Estimates, from a fitted model

Columns: ML-estimated bandgap [electron-volts]; ML-estimated coefficient of linear thermal expansion [10⁻⁶/K]; ML-estimated thermal conductivity [W/(m K)]; ML-estimated Debye θ [K]; ML-estimated static dielectric constant
KO2Yb, 4.47 13.6 4.29 372 13.1
Ag3Be2Ge3K3S11, 2.83 17.0 0.65 252 8.5
Cs3Sb1.83Bi0.17Br9, 2.48 34.8 0.288 127 13.1
Zn0.95Pd0.05S, 2.94 6.7 9.5 325 8.9
In5SnSb3S, 0.23 7.5 1.75 188 19.9
Ag2In2GeSe5.6O0.4, 1.54 8.6 0.52 175 11.4
K0.6Rb0.4CuC2, 3.32 20.2 3.92 233 6.1
RbTbSnTe4, 0.97 20.6 0.57 133 12.9